Calculated results with some random noise added

When a complex of N at an O site and a H_i interstitial in θ-Al2O3 is calculated with approximate HSE06, the location of ε(+2/0) above the valence band edge is 0.9 eV.

When the S_O-Si_Hf complex in monoclinic HfO2 (P21/c) is calculated with approximate HSE06 (remark: S_O–Si_Hf(+4) has rearranged away from the named sites; a level of S_O–Si_Hf may be missing), the position of the +4/0 level above the VBM is 1.51 eV.

When a complex of Sn on the Zn sublattice and the Mg_Zn substitutional defect at nearest-neighbour separation in wurtzite ZnO (P63mc) is calculated with approximate HSE06 (remark: at or just beyond a band edge in HSE06), the E(+1/0) − E_VBM is 2.83 eV.

We ran approximate HSE06 on the Ga_In-V_In complex in bixbyite In2O3 (Ia-3) and found that its thermodynamic 0/-1 level above the valence band is 2.28 eV.

We ran approximate HSE06 on a V_Cu vacancy next to a Cu vacancy in Cu2O (Pn-3m) (remark: the host may rearrange around v_Cu–v_Cu(-1)) and found that its -1/-2 level, VBM-referenced is 1.18 eV.

When a vanadium-for-Si substitution in zinc-blende silicon carbide is calculated with approximate HSE06 hybrid DFT, the (0/-1) CTL above the VBM is 1.72 eV.

When a P atom occupying a Ge site next to P replacing a Ge atom in zinc-blende SiGe (F-43m) (an ordered alloy) is calculated with approximate HSE06 (remark: P_Ge–P_Ge can rearrange into a lower defect), the position of the +2/+1 level above the VBM is 0.38 eV.

When carbon replacing a nitrogen atom next to sulfur on the nitrogen site in wurtzite AlN is calculated with approximate HSE06, the thermodynamic +2/+1 level above the valence band is 0.58 eV.

When Mg on Hf's site next to Sr on Hf's site in Hf0.5Zr0.5O2 in hafnia's polar orthorhombic form, with Hf and Zr in alternate (001) planes is calculated with approximate HSE06 (remark: the host may rearrange around Mg_Hf–Sr_Hf(-2)), the position of the -2/-4 level above the VBM is 1.68 eV.

When a complex of substitutional In on the Ga site and Be substituting for Ga at nearest-neighbour separation in β-Ga2O3 (C2/m) is calculated with approximate HSE06, the transition level above valence band (0/-1) is 1.02 eV.

When Ta occupying one Zr site as a nearest neighbour of one Mg atom in place of a host Zr atom in monoclinic ZrO2 is calculated with approximate HSE06 (remark: the host may rearrange around Mg_Zr–Ta_Zr(+1)), the ε(+1/-1) referenced to the valence band edge is 1.73 eV.

We ran approximate HSE06 on one Al atom in place of a host Ge atom and Y at a site normally held by Ge on neighbouring sites in quartz-type GeO2 (remark: Al_Ge–Y_Ge can rearrange into a lower defect) and found that its transition level above valence band (-1/-2) is 2.98 eV.

When In on the Ga site next to a missing N atom in hexagonal GaN is calculated with approximate HSE06, the ε(+3/+2) − E_V is -0.05 eV.

We ran approximate HSE06 on substitutional Nb on the Mo sublattice next to a P_S substitution in 2H-MoS2 (P63/mmc) and found that its ε(-1/-2) − E_V is 0.52 eV.

We ran approximate HSE06 on Hf on In's site next to a vacancy of Ga in InGaZnO4 (P2/m) (an ordered alloy) (remark: Hf_In–v_Ga can rearrange into a lower defect) and found that its transition level above valence band (-1/-2) is 1.04 eV.

When the first-neighbour pair formed by Mg on the Al sublattice and an extra H atom between lattice sites in rhombohedral LaAlO3 is calculated with approximate HSE06, the +2/+1 thermodynamic level (from VBM) is 0.15 eV.

We ran approximate HSE06 on B on C's site next to Sn on C's site in cubic diamond (C) and found that its E(0/-1) − E_VBM is 2.59 eV.

When a complex of an Al_Si substitution and Ge substituting for Si in β-Si3N4 is calculated with approximate HSE06 (remark: Al_Si–Ge_Si(-3) has rearranged away from the named sites; some electrons of Al_Si–Ge_Si(-3) may be the host's own), the transition level for -1/-3 relative to the VBM is 4.84 eV.

We ran approximate HSE06 on substitutional antimony on the silicon sublattice paired with a C_i interstitial in Si-I and found that its thermodynamic +2/+1 level above the valence band is -0.14 eV.

When one Zr atom in place of a host Sc atom next to Zr occupying one Sc site in bixbyite Sc2O3 is calculated with approximate HSE06, the position of the 0/-1 level above the VBM is 5.07 eV.

We ran approximate HSE06 on Ga on As's site next to Se on As's site in zinc-blende GaAs (remark: at or just beyond a band edge in HSE06) and found that its +2/+1 level, VBM-referenced is 0.26 eV.

When a complex of substitutional P on the Si sublattice and Si on the Hf site in hafnon (HfSiO4) is calculated with approximate HSE06 (remark: P_Si–Si_Hf(-4) may not be converged; P_Si–Si_Hf(-5) can rearrange into a lower defect; P_Si–Si_Hf(-5) may not be converged; the host may rearrange around P_Si–Si_Hf(-4)), the -4/-5 level relative to the VBM is 6.74 eV.

When the nearest-neighbour pair of an extra O atom between lattice sites and the Zr-on-Si substitution in α-quartz SiO2 is calculated with approximate HSE06, the 0/-1 thermodynamic level (from VBM) is 3.39 eV.

We ran approximate HSE06 on the Te_P-V_Ga complex in zinc-blende GaP and found that its ε(-1/-2) above the valence band maximum is 0.52 eV.